{"compound": "Ba1 Ni1 O5 Pr2", "space_group": "Immm, No. 71", "method": "ML-r2SCAN", "bulk modulus [GPa]": 129}
{"compound": "Co10 Ga3 La1", "space_group": "Fmm2, No. 42", "method": "ML-r2SCAN", "bulk modulus [GPa]": 144}
{"compound": "La1 Sc6 Zr2", "space_group": "Ima2, No. 46", "method": "ML-PBEsol", "bulk modulus [GPa]": 58}
{"compound": "Ni15Ti4O24", "space_group": "P-3m1", "method": "ML-r2SCAN", "bulk modulus [GPa]": 182}
{"compound": "B6 Pd2 Sc1", "space_group": "P6/mmm, No. 191", "method": "ML-r²SCAN+rVV10", "bulk modulus [GPa]": 219}
{"compound": "Ni2Te3", "space_group": "Pbcn", "method": "ML-r2SCAN", "bulk modulus [GPa]": 80}
{"compound": "RbBaSnV3O9", "space_group": "P3m1", "method": "ML-r2SCAN", "bulk modulus [GPa]": 83}
{"compound": "NiVTe4", "space_group": "P2/m", "method": "ML-r²SCAN+rVV10", "bulk modulus [GPa]": 37}
{"compound": "Cr16 Ni3 Pd1 Te16", "space_group": "P-43m, No. 215", "method": "ML-r2SCAN", "bulk modulus [GPa]": 47}
{"compound": "Mg45 Ni2 Sb7 Y4", "space_group": "P-1, No. 2", "method": "ML-r2SCAN", "bulk modulus [GPa]": 45}
{"compound": "F1 K1 O5 Pa2", "space_group": "P4/mmm, No. 123", "method": "ML-r2SCAN", "bulk modulus [GPa]": 118}
{"compound": "Co4 Fe1 Mn1", "space_group": "P4/mmm, No. 123", "method": "ML-r2SCAN", "bulk modulus [GPa]": 188}